These calculated values have been blurred a little, so none is exact.

What does approximate DFT-HSE06 give for the metastable transition level above valence band (-1/-2) of the Hf_Al-V_Al complex in rhombohedral LaAlO₃ (R3̄c)? about 1.10 eV.
The table lists the approximate DFT-HSE06 metastable transition level above valence band (-3/-4) for the Si_Hf-V_Hf complex in HfZrO₄ (Pc, modeled as an ordered alloy) (remark: Si_Hf–v_Hf(-4) may not be converged) as about 1.33 eV.
If approximate DFT-HSE06 is used for the Nᵢ-Nᵢ complex in monoclinic HfO₂ (P2₁/c), the resulting metastable transition level above valence band (+5/+4) is -0.13 eV.
In the approximate DFT-r2SCAN description of the F_O-N_O complex in zircon (ZrSiO₄) (remark: the host may rearrange around F_O–N_O(-2)), the metastable transition level above valence band (-1/-2) is 4.63 eV.
Property: metastable transition level above valence band (+3/+2); system: the Ca_Ga-N_O complex in β-Ga₂O₃; approximate DFT-HSE06 value: about 1.47 eV.
When the Y_Hf-Y_Hf complex in ferroelectric orthorhombic HfO₂ is treated with approximate DFT-HSE06, the metastable transition level above valence band (0/-1) is about 0.8 eV.
Our approximate DFT-r2SCAN estimate of the metastable transition level above valence band (+2/+1) for the Sn_In-Hᵢ complex in InP is 0.90 eV.
Our approximate DFT-r2SCAN estimate of the metastable transition level above valence band (0/-1) for the Al_Ti-V_Sr complex in tetragonal SrTiO₃ (remark: sensitive to the host's soft mode; the perfect host can distort, which the reference lacks; the host may rearrange around Al_Ti–v_Sr(0)) is -0.2 eV.
Going by approximate DFT-HSE06, the metastable transition level above valence band (-2/-3) for the P_Si-V_Zr complex in zircon (ZrSiO₄) (remark: P_Si–v_Zr can rearrange into a lower defect) should be about 1.29 eV.
Turning to Ta on Hf's site next to a vacancy of Zr in HfZrO4 (Pc, an ordered alloy) (remark: Ta_Hf–v_Zr can rearrange into a lower defect), the approximate DFT-HSE06 metastable transition level above valence band (-1/-2) amounts to 2.42 eV.
We consider the C_Al-V_O complex in corundum (Al₂O₃) (remark: C_Al–v_O(-4) can rearrange into a lower defect; C_Al–v_O(-4) may not be converged; C_Al–v_O can rearrange into a lower defect; the host may rearrange around C_Al–v_O(-4)), for which the approximate DFT-r2SCAN metastable transition level above valence band (-3/-4) is 5.99 eV.
Approximate DFT-HSE06 metastable transition level above valence band (-1/-2) for the N_O-V_Al complex in rhombohedral LaAlO₃ (R3̄c): about 2.65 eV.
According to approximate DFT-HSE06, the metastable transition level above valence band (-3/-4) for the point defect V_Ti in rutile (TiO₂) (remark: sensitive to the host's soft mode) equals -0.19 eV.
Applied to the C_O-Zr_In complex in bixbyite In₂O₃, approximate DFT-HSE06 gives the metastable transition level above valence band (+1/0) as 2.81 eV.
Within the approximate DFT-r2SCAN approximation, the metastable transition level above valence band (0/-1) for the point defect F_O in alpha-quartz SiO₂ (P3₂21) takes the value 3.7 eV.
The entry for the Sr_Hf-Hᵢ complex in HfZrO₄ (Pc, modeled as an ordered alloy) (remark: the host may rearrange around Sr_Hf–H_i(+1)) records the approximate DFT-HSE06 metastable transition level above valence band (+1/0) as about 1.70 eV.
